Estimated by a model fitted to DFT

P-62m palladium silicide (10-10)/I4_1/a hafnium germanate (112); ML-r2SCAN+rVV10 (remark: this method failed a lab check: work of separation); work of separation: 2.03 J/m²
Pm-3m LaZn(110) on I41/amd TbPO4(110); ML-r2SCAN+rVV10 (remark: this method failed a lab check: work of separation); work of separation: 1.29 J/m²
Pm-3m TiRu(111) on I-4 Ni3P(110); ML-r2SCAN+rVV10; work of separation: 3.89 J/m²
Pbcm CaNb2O4(100)/Pnnm iron diarsenide (101); ML-r2SCAN+rVV10; work of separation: 1.71 J/m²
R-3m CuRhO2(10-14)/F-43m SiGe(110); ML-r2SCAN+rVV10; work of separation: 2.71 J/m²
P6/mmm hafnium diboride (0001)/Imm2 copper germanium telluride (121); ML-r2SCAN+rVV10; work of separation: 2.94 J/m²
F-43m zinc telluride (110)/C2/m barium bismuthate (10-1); ML-r2SCAN+rVV10; work of separation: 0.95 J/m²
Fm-3m copper(100)/Pm-3m K3OI(100); ML-r2SCAN+rVV10 (remark: this method failed a lab check: work of separation); work of separation: 1.09 J/m²
Pm-3m VIr3(111)/Pbcn ditungsten carbide (010); ML-r2SCAN+rVV10; work of separation: 5.53 J/m²
Cmcm Pd3S(001)/Pm-3m Ba3SnO(110); ML-r2SCAN+rVV10; work of separation: 2.2 J/m²
Fd-3m HfMo2(111)/R-3m KLaTe2(0001); ML-r2SCAN+rVV10 (remark: this method failed a lab check: work of separation); work of separation: 0.44 J/m²
Fd-3m ScNi2(100)/Fm-3m Co2MnAl(111); ML-r2SCAN+rVV10; work of separation: 4.32 J/m²
I4/mmm HfH2(112) on I4/mmm TiGa3(001); ML-r2SCAN+rVV10; work of separation: 2.33 J/m²
P4_132 Nb3Al2C(110)/R-3m strontium cyanamide (01-12); ML-r2SCAN+rVV10 (remark: this method failed a lab check: work of separation); work of separation: 1.11 J/m²
Pnma diniobium carbide (100)/Pm-3m MgPd(110); ML-r2SCAN+rVV10; work of separation: 2.55 J/m²
P63/mmc Zr2N2S(0001) on P-3m1 SnS2(0001); ML-r2SCAN+rVV10; work of separation: 0.7 J/m²
R-3m Ba3As2O8(0001)/P6_3/mmc Al5C3N(0001); ML-r2SCAN+rVV10; work of separation: 0.55 J/m²
P-3m1 tantalum hemicarbide (0001)/I4/mmm molybdenum disilicide (101); ML-r2SCAN+rVV10; work of separation: 4.72 J/m²
Pm-3m NdCd(111)/Pm-3m TbMg(100); ML-r2SCAN+rVV10; work of separation: 1.94 J/m²
platinum(001)/hafnium disilicide (101) interface; ML-r2SCAN+rVV10 (remark: this method has passed no lab check, and failed one on pairs that react); work of separation: 4.87 J/m²
P-3m1 Ta2C(01-11) on Fd-3m SrPd2(110); ML-r2SCAN+rVV10; work of separation: 2.88 J/m²
P-43m copper tantalum sulfide (100)/Pnma SrCaSi(001); ML-r2SCAN+rVV10; work of separation: 1.5 J/m²
Cmcm CaAg(001)/Fm-3m magnesium sulfide (100); ML-r2SCAN+rVV10 (remark: this method failed a lab check: work of separation); work of separation: 0.77 J/m²
P-3m1 Ba5Nb4O15(0001)/Fm-3m potassium hexafluorosilicate (111); ML-r2SCAN+rVV10; work of separation: 0.83 J/m²